Estimates from a network trained on simulations (not calculations).

When LaNiC2 (lanthanum nickel carbide) (Amm2, orthorhombic) is calculated with ML-r2SCAN, the formation enthalpy is -0.32 eV per atom. When Y7As3Se6 (C2/m) is calculated with ML-r2SCAN, the formation enthalpy is -2.04 eV per atom.